compound & method & remark & energy of formation per atom [eV atom⁻¹] \\
\hline
a-Ga6Ge9Se85 (at.%) & ML-r2SCAN+D3 & a learned potential made the glass & -0.07 \\
amorphous Si15Ge8Se77 & ML-r2SCAN+D3 & a learned potential made the glass & -0.20 \\
a-Si7Sb34Te9Se50 (at.%) & ML-r2SCAN+D3 & a learned potential made the glass & -0.20 \\
a-Si29Sb22S49 (at.%) & ML-r2SCAN+D3 & a learned potential made the glass & -0.40 \\
amorphous Si20Ge6Se74 & ML-r2SCAN+D3 & a learned potential made the glass & -0.26 \\
a-Ta15Ga12Te65Se8 (at.%) & ML-r2SCAN+D3 & a learned potential made the glass & -0.25 \\
a-Ta0.36Si0.36La0.28O1.02N0.68 & ML-r2SCAN meta-GGA & a learned potential made the glass & -2.37 \\
a-Mg0.6Si0.4O0.967N0.289 & ML-r2SCAN meta-GGA & a learned potential made the glass & -2.46 \\
amorphous Si92Sc8 oxynitride with 23% N & ML-r2SCAN meta-GGA & a learned potential made the glass & -2.45 \\
a-(Al2O3)0.48(La2O3)0.33(Ta2O5)0.19 & ML-r2SCAN meta-GGA & a learned potential made the glass & -3.33 \\
a-Al0.59Si0.31Y0.1O1.33N0.217 & ML-r2SCAN meta-GGA & a learned potential made the glass & -2.83 \\
amorphous Si55Mg23Y17Ti5 oxide & ML-r2SCAN meta-GGA & a learned potential made the glass & -3.10 \\